formula  symmetry  theory  mean electron effective mass [m_e]
InSbOS2  No. 2  ML-r2SCAN+rVV10  0.5
BH10C2N4  No. 62  ML-r2SCAN+rVV10  2.4
Na5Li5MnNiF16  No. 65  ML-r2SCAN+U  15
Gd2AlO3N  No. 107  ML-DFT-r2SCAN  0.5
Cs3Sc(PO4)2  No. 164  ML-r2SCAN+rVV10  1.5
Rb2SrBeH6  No. 36  ML-DFT-r2SCAN  0.8
CrHfTiO6  No. 102  ML-r2SCAN+U  5
Al2CO (aluminium monoxycarbide)  No. 186  ML-r2SCAN+rVV10  0.3